Machine-learning estimates, not calculations

surrogate r2SCAN+rVV10 run on rhombohedral KLaTe₂(101̄4) deposited on hexagonal BaAgSb(101̄0) finished: separation work = 0.7 J m⁻²
surrogate r2SCAN+rVV10 run on Cu(111) bonded to CaTiO₃(100) (orthorhombic perovskite structure) (remark: this method failed a lab check: a work of adhesion's change between two substrates) finished: ideal work of separation (W_sep) = 0.89 J m⁻²
surrogate r2SCAN+rVV10 run on Pm-3m SrTl(110) on P42/mnm IrO2(100) finished: separation work = 2.83 J m⁻²
surrogate r2SCAN+rVV10 run on hexagonal Ti₃Al(101̄0) deposited on hexagonal Ru(0001) finished: separation work = 5.15 J m⁻²
surrogate r2SCAN+rVV10 run on Y(0001) bonded to OsO₂(101) (rutile structure) (remark: this method has passed no lab check, and failed one on pairs that react) finished: ideal work of separation (W_sep) = 4.68 J m⁻²
surrogate r2SCAN+rVV10 run on tetragonal AuI(001) deposited on tetragonal SrWO₄(001) finished: separation work = 0.24 J m⁻²
surrogate r2SCAN+rVV10 run on P42/mnm MgH2(110) on Fm-3m K2PdCl6(100) finished: separation work = 0.2 J m⁻²
surrogate r2SCAN+rVV10 run on cubic YRh₂(110) deposited on cubic TbHg(110) finished: separation work = 3.29 J m⁻²
surrogate r2SCAN+rVV10 run on trigonal SrZn₂P₂(0001) deposited on hexagonal WS₂(0001) finished: separation work = 0.36 J m⁻²
surrogate r2SCAN+rVV10 run on tetragonal Mo₂N(101) deposited on cubic KCl(110) (remark: this method failed a lab check: work of separation) finished: separation work = 0.66 J m⁻²
surrogate r2SCAN+rVV10 run on cubic CoSi(110) deposited on orthorhombic AlTaO₄(010) (remark: this method failed a lab check: work of separation) finished: separation work = 1.07 J m⁻²
surrogate r2SCAN+rVV10 run on hexagonal Hf(0001) deposited on tetragonal AgAuF₄(100) (remark: this method failed a lab check: work of separation) finished: separation work = 7.09 J m⁻²
surrogate r2SCAN+rVV10 run on P63/mmc Mg(0001) on F-43m AlP(110) (remark: this method failed a lab check: work of separation) finished: separation work = 1.09 J m⁻²
surrogate r2SCAN+rVV10 run on I4/mmm In(101) on P4/nbm BaAl2Te4(100) (remark: this method failed a lab check: work of separation) finished: separation work = 0.26 J m⁻²
surrogate r2SCAN+rVV10 run on cubic GaSb(111)A deposited on hexagonal CdSe(0001)B finished: separation work = 1.38 J m⁻²
surrogate r2SCAN+rVV10 run on cubic ErMg(110) deposited on hexagonal Cr₂AlC(0001) finished: separation work = 3.45 J m⁻²
surrogate r2SCAN+rVV10 run on hexagonal LaCu₂(101̄1) deposited on trigonal SrMg₂Sb₂(0001) (remark: this method failed a lab check: work of separation) finished: separation work = 1.43 J m⁻²
surrogate r2SCAN+rVV10 run on Pnma NdScO3(001) on Fm-3m Li2S(110) finished: separation work = 1.27 J m⁻²
surrogate r2SCAN+rVV10 run on orthorhombic Nb₅B₆(010) deposited on cubic NaI(110) (remark: this method failed a lab check: work of separation) finished: separation work = 0.84 J m⁻²
surrogate r2SCAN+rVV10 run on cubic Na(110) deposited on cubic Cu₃Au(100) finished: separation work = 1.46 J m⁻²
surrogate r2SCAN+rVV10 run on orthorhombic YGe₃(010) deposited on hexagonal Li₃N(112̄0) (remark: this method failed a lab check: work of separation) finished: separation work = 2.01 J m⁻²
surrogate r2SCAN+rVV10 run on trigonal TiTe₂(0001) deposited on cubic VRh₃(100) finished: separation work = 1.99 J m⁻²
surrogate r2SCAN+rVV10 run on Fd-3m Ge(110) on Fd-3m La2Zr2O7(110) finished: separation work = 0.9 J m⁻²
surrogate r2SCAN+rVV10 run on cubic CdS(111)A deposited on orthorhombic V₂MoO₈(010) finished: separation work = 0.54 J m⁻²
surrogate r2SCAN+rVV10 run on tetragonal PdHg(111) deposited on trigonal HfS₂(0001) (remark: this method failed a lab check: work of separation) finished: separation work = 0.83 J m⁻²
surrogate r2SCAN+rVV10 run on tetragonal MnO₂(101) deposited on orthorhombic BiNbO₄(110) finished: separation work = 1.65 J m⁻²
surrogate r2SCAN+rVV10 run on tetragonal FePt(001) deposited on tetragonal BaWO₄(001) (remark: this method failed a lab check: work of separation) finished: separation work = 1.17 J m⁻²
surrogate r2SCAN+rVV10 run on cubic Nb₃Pt(100) deposited on orthorhombic BaPd(010) finished: separation work = 1.97 J m⁻²
surrogate r2SCAN+rVV10 run on cubic Au(110) deposited on tetragonal NbGa₃(112) finished: separation work = 2.35 J m⁻²
surrogate r2SCAN+rVV10 run on Ir(001) bonded to LaInO₃(010) (orthorhombic perovskite structure) (remark: this method failed a lab check: a work of adhesion's change between two substrates) finished: ideal work of separation (W_sep) = 2.48 J m⁻²
surrogate r2SCAN+rVV10 run on F-43m ZnS(110) on I4/mmm Ba2ZrS4(001) finished: separation work = 0.44 J m⁻²
surrogate r2SCAN+rVV10 run on orthorhombic LaAsTe(100) deposited on tetragonal Ga₂Te₅(101) finished: separation work = 0.7 J m⁻²